Within ML-r2SCAN, crystalline Nb₃Ca on a HfO₂ substrate, with 2 interfacial O atoms per nm² (remark: a learned potential made the glass) is found to have an unrelaxed work of adhesion of 3.32 J/m2.

A neutral vacant Rh site (Va_Rh) in monoclinic Ti₁₆Ga₅Rh₃ (space group Cm) (Rh-rich growth conditions) was studied in ML-r2SCAN, where its E_f equals 3.40 eV.